Compound	Space group	System	Method	Remark	Defect formation energy at the valence band maximum (q = 0) [eV]
carlfriesite (CaO8Te3)	-	chlorine substituting for oxygen (Cl_O), at the defect's most favorable μ limit	ML-r²SCAN with HSE06 band edges	further charges may be stable	2.66
BaMoO4	I41/a	Ta on Mo's site, in the growth that favours it most	ML-r²SCAN with HSE06 band edges	further charges may be stable	2.16
SeSr	Fm-3m	lanthanum substituting for strontium (La_Sr), at the defect's most favorable μ limit	ML-r²SCAN+rVV10 with HSE06 band edges	further charges may be stable	0.62
RhSSn	P21/c	fluorine substituting for sulfur (F_S), at the defect's most favorable μ limit	ML-r²SCAN with HSE06 band edges	further charges may be stable	1.82
Ba5P4	Cmce	Se on P's site, in the growth that favours it most	ML-r²SCAN+rVV10 with HSE06 band edges	further charges may be stable	0.75
B2BaSe4	Cccm	hydrogen at an interstitial site (H_i), at the defect's most favorable μ limit	ML-r²SCAN+rVV10 with HSE06 band edges	further charges may be stable	2.10
CaIn2S4	Cccm	holmium substituting for indium (Ho_In), at the defect's most favorable μ limit	ML-r²SCAN with HSE06 band edges	further charges may be stable	0.95
CuCdAlTe3	Cm	In on Cd's site, in the growth that favours it most	ML-r²SCAN+rVV10 with HSE06 band edges	further charges may be stable	1.02
BGa2N3	Imm2	hydrogen at an interstitial site (H_i), at the defect's most favorable μ limit	ML-r²SCAN with HSE06 band edges	further charges may be stable	2.91
CuFSeSr	P4/nmm	oxygen substituting for fluorine (O_F), at the defect's most favorable μ limit	ML-r²SCAN with HSE06 band edges	further charges may be stable	0.80
ordered ZnSe0.5S0.5	R3m	nitrogen substituting for sulfur (N_S), at the defect's most favorable μ limit	ML-r²SCAN with HSE06 band edges	further charges may be stable	2.76
BaO8P2Si	C2/m	hydrogen at an interstitial site (H_i), at the defect's most favorable μ limit	ML-r²SCAN with HSE06 band edges	further charges may be stable	3.32
BiAl3Sb4	P-43m	Al on Bi's site, in the growth that favours it most	ML-r²SCAN+rVV10 with HSE06 band edges	further charges may be stable	0.57
Mg3P2	P42/nmc	phosphorus vacancy (V_P), at the defect's most favorable μ limit	ML-r²SCAN+rVV10 with HSE06 band edges	further charges may be stable	2.02
TeZn	R3m	zinc interstitial (Zn_i), at the defect's most favorable μ limit	ML-r²SCAN with HSE06 band edges	further charges may be stable	2.44
BeCd4Te5	I-4	tellurium vacancy (V_Te), at the defect's most favorable μ limit	ML-r²SCAN with HSE06 band edges	further charges may be stable	1.61
InS	R3m	fluorine substituting for sulfur (F_S), at the defect's most favorable μ limit	ML-r²SCAN+rVV10 with HSE06 band edges	further charges may be stable	1.42
ErPO4	I41/amd	Cl on O's site, in the growth that favours it most	ML-r²SCAN with HSE06 band edges	further charges may be stable	4.11
ordered Hg0.125Cd0.875Te	F-43m	lanthanum substituting for mercury (La_Hg), at the defect's most favorable μ limit	ML-r²SCAN+rVV10 with HSE06 band edges	further charges may be stable	2.11
MoN2	P63/mmc	molybdenum vacancy (V_Mo), at the defect's most favorable μ limit	ML-r²SCAN+rVV10 with HSE06 band edges	further charges may be stable	6.35
La3AlHgGeS9	P63	Al on Hg's site, in the growth that favours it most	ML-r²SCAN with HSE06 band edges	further charges may be stable	0.96
Ba2GeO4	P-62c	Nb on Ge's site, in the growth that favours it most	ML-r²SCAN with HSE06 band edges	further charges may be stable	1.80
B2O3	Cmc21	Be on B's site, in the growth that favours it most	ML-r²SCAN with HSE06 band edges	further charges may be stable	2.07
Ba2GaNbO6	Fm-3m	aluminum substituting for niobium (Al_Nb), at the defect's most favorable μ limit	ML-r²SCAN with HSE06 band edges	further charges may be stable	2.66
Al2CuIrTe4	I-4	aluminum-on-copper antisite (Al_Cu), at the defect's most favorable μ limit	ML-r²SCAN+rVV10 with HSE06 band edges	further charges may be stable	1.56
As2S7Si2	P1	sulfur interstitial (S_i), at the defect's most favorable μ limit	ML-r²SCAN+rVV10 with HSE06 band edges	further charges may be stable	0.71
KLaTe2	R-3m	nitrogen substituting for tellurium (N_Te), at the defect's most favorable μ limit	ML-r²SCAN+rVV10 with HSE06 band edges	further charges may be stable	2.09
Ag2Se2SnTe	Cmc21	manganese substituting for tin (Mn_Sn), at the defect's most favorable μ limit	ML-r²SCAN+rVV10 with HSE06 band edges	further charges may be stable	0.78
ordered Mg0.25Zn0.75O	Pmn21	aluminum substituting for magnesium (Al_Mg), at the defect's most favorable μ limit	ML-r²SCAN with HSE06 band edges	further charges may be stable	0.40
Ag3Bi2P6Si3	I-43m	sulfur substituting for phosphorus (S_P), at the defect's most favorable μ limit	ML-r²SCAN with HSE06 band edges	further charges may be stable	1.44
BBi3O9Se	P-1	oxygen interstitial (O_i), at the defect's most favorable μ limit	ML-r²SCAN with HSE06 band edges	further charges may be stable	2.49
As4Ga4TeZn	R3m	tellurium vacancy (V_Te), at the defect's most favorable μ limit	ML-r²SCAN with HSE06 band edges	further charges may be stable	1.36